Estimated by a model fitted to DFT

surrogate r2SCAN gives diffusion of interstitial Sb in rhombohedral LaAlO3 (q=+3) a migration barrier of 1.76 eV. ML-estimated HSE06 gives a Cu atom occupying a Zr lattice site neighboring an Al atom occupying a Zr lattice site in monoclinic ZrO2 (P21/c, #14) (remark: shallow levels aren't counted) a transition level above valence band (+1/0) of 0.51 eV. surrogate HSE06 predicts that a Nb atom occupying a Si lattice site neighboring a Be atom occupying a Si lattice site in sinoite (Si2N2O) has a binding energy (positive if they attract) (Be_Si(-2) + Nb_Si(-1) → Be_Si–Nb_Si(-3)) of -1.07 eV. ML-HSE06 predicts that interstitial K neighboring a Ga atom occupying a Si lattice site in 4H-SiC (P63mc, #186) has a binding energy (positive if they attract) (Fermi level at mid-gap) of 0.68 eV. ML-predicted r2SCAN gives diffusion of interstitial Br in zinc-blende AlAs (q=-1) a migration barrier of 1.15 eV. estimated HSE06 gives interstitial Cl neighboring a Sb atom occupying a Ga lattice site in wurtzite GaN (P63mc, #186) a binding energy (positive if they attract) (between neutral defects) of 1.68 eV. surrogate r2SCAN gives He migration by the interstitial mechanism in MgO (Fm-3m) (rock-salt, charge +2) a migration barrier of 1.2 eV. surrogate HSE06 predicts that interstitial Ni neighboring a C atom occupying a N lattice site in h-BN has a binding energy (positive if they attract) (C_N(0) + Ni_i(+1) → C_N–Ni_i(+1)) of 1.87 eV. ML-estimated r2SCAN predicts that diffusion of interstitial Br in zinc-blende ZnSe (q=+3) has a migration barrier of 0.95 eV. ML-predicted HSE06 gives C on F's site next to O on F's site in CaF2 (Fm-3m) (remark: shallow levels aren't counted) a transition level above valence band (-2/-3) of 7.42 eV. ML-HSE06 gives interstitial Cu neighboring an As atom occupying an O lattice site in α-quartz SiO2 a binding energy (positive if they attract) (As_O(-1) + Cu_i(-1) → As_O–Cu_i(-2)) of 0.34 eV. surrogate HSE06 predicts that interstitial F neighboring interstitial Cu in monoclinic Ga2O3 has a binding energy (positive if they attract) (Cu_i(+2) + F_i(-1) → Cu_i–F_i(+1)) of 1.14 eV. ML-predicted r2SCAN predicts that diffusion of Nb-site Re via Nb vacancies in bcc Nb has a migration barrier of 1.48 eV. ML-predicted HSE06 predicts that Zr migration by the interstitial mechanism in Y3Al5O12 (Ia-3d) (garnet, charge +2) has a migration barrier of 1.32 eV. ML-predicted HSE06 predicts that interstitial vanadium neighboring a substitutional S impurity in diamond cubic Si (remark: shallow levels aren't counted) has a transition level above valence band (+2/+1) of 0.04 eV. ML-estimated HSE06 gives a Te atom occupying a Sb lattice site neighboring a Hf atom occupying a Ga lattice site in zinc-blende GaSb (F-43m, #216) (remark: shallow levels aren't counted) a transition level above valence band (+2/0) of 0.56 eV.